Machine-learning estimates, not calculations

[surrogate r2SCAN+rVV10] La10Si8O3(10-10)/Al2TiO5(010) junction (remark: this method failed a lab check: work of separation): ideal work of separation = 1.47 J m⁻²
[surrogate r2SCAN+rVV10] CaO2(001)/GaP(110) junction: ideal work of separation = 1.75 J m⁻²
[surrogate r2SCAN+rVV10] PdCu3(110)/TiTc(100) junction: ideal work of separation = 3.82 J m⁻²
[surrogate r2SCAN+rVV10] Fm-3m Cs2ZrCl6(100) on Pna21 MgSiN2(010): ideal work of separation = 0.3 J m⁻²